Calculated results with some random noise added

HfO2 (Pca21), N on O's site / approximate hybrid DFT (HSE06) / (3+/2+) charge transition level above the VBM: 1.32 eV